## Fe₆Ni₃O₁₅Te in R3c, rhombohedral
ML-r²SCAN+U results
bulk modulus B0: 192 GPa

## Ga₅MgRh₂ in Immm, orthorhombic
ML-r2SCAN results
bulk modulus B0: 94 GPa

## AgMoO₃ in Pm3̄m, cubic
ML-PBEsol results
bulk modulus B0: 231 GPa

## sodium tetrachloroindate in Pbcn, orthorhombic
ML-r²SCAN+rVV10 results
bulk modulus B0: 22.2 GPa

## Y3CoSe6 in Cmc21
ML-r²SCAN+rVV10 results
bulk modulus B0: 58 GPa

## Y3Tl in Pm-3m
ML-r2SCAN results
bulk modulus B0: 50.7 GPa

## GeScTa in P6̄2m, hexagonal
ML-PBEsol results
bulk modulus B0: 137 GPa

## FeCo4Al3 in P4/mmm
ML-r2SCAN results
bulk modulus B0: 190 GPa

## NaS₈Sc₈Se₅ in C2/m, monoclinic
ML-r²SCAN+rVV10 results
bulk modulus B0: 43.0 GPa

## Cl₆MgPb in C2/m, monoclinic
ML-r2SCAN results
bulk modulus B0: 12.1 GPa

## Co₁₃Cu₅O₂₄ in I4̄m2, tetragonal
ML-r2SCAN results
bulk modulus B0: 214 GPa

## Cu₂PtSr in Pmmn, orthorhombic
ML-r2SCAN results
bulk modulus B0: 71 GPa

## CuIn₂Pd₅ in Pbam, orthorhombic
ML-r2SCAN results
bulk modulus B0: 156 GPa

## FeHfRh₂ in I4/mmm, tetragonal
ML-r2SCAN results
bulk modulus B0: 199 GPa

## Rb₂SnTe₅ in I4/mcm, tetragonal
ML-r²SCAN+rVV10 results
bulk modulus B0: 19.4 GPa

## Al₂Mo₃N in P4₁32, cubic
ML-r2SCAN results
bulk modulus B0: 243 GPa

## Hf₃Mg₈S₂₄Ta₄ in I4/mmm, tetragonal
ML-r2SCAN results
bulk modulus B0: 60 GPa

## C₆H₁₂Cl₄N₂O₂Sn in P1̄, triclinic
ML-r²SCAN+rVV10 results
bulk modulus B0: 14.5 GPa

## AuCaPt₄ in F4̄3m, cubic
ML-r2SCAN results
bulk modulus B0: 177 GPa

## SrZr₅ in Cmmm, orthorhombic
ML-r2SCAN results
bulk modulus B0: 59 GPa

## Ba₄C₃F₅O₉Rb₃ in P6₃mc, hexagonal
ML-r2SCAN results
bulk modulus B0: 48.6 GPa

## F₈Mn₂Na₈NiO₃ in Cm, monoclinic
ML-r²SCAN+U results
bulk modulus B0: 69 GPa

## CaEu2TaO6 in P21/c
ML-r2SCAN results
bulk modulus B0: 139 GPa

## Al₆VY in P4/mmm, tetragonal
ML-r2SCAN results
bulk modulus B0: 93 GPa

## Y4NiAg2Al in R-3m
ML-r2SCAN results
bulk modulus B0: 74 GPa

## Lu₅Na₃O₁₀Rb₂ in R3̄m, rhombohedral
ML-r2SCAN results
bulk modulus B0: 95 GPa

## C₁₁H₁₅N₅S in P1̄, triclinic
ML-r²SCAN+rVV10 results
bulk modulus B0: 12.3 GPa

## CoLaMnO₄ in Cmcm, orthorhombic
ML-r²SCAN+U results
bulk modulus B0: 157 GPa

## O₂₂S₄Sb₃V in P1, triclinic
ML-r²SCAN+rVV10 results
bulk modulus B0: 48.2 GPa

## CP₂S₃Ti₆ in Pmm2, orthorhombic
ML-r2SCAN results
bulk modulus B0: 153 GPa

## Fe2Zn4GaAl in P4/mmm
ML-r2SCAN results
bulk modulus B0: 116 GPa

## AlSbSe in P3̄m1, trigonal
ML-r²SCAN+rVV10 results
bulk modulus B0: 25.7 GPa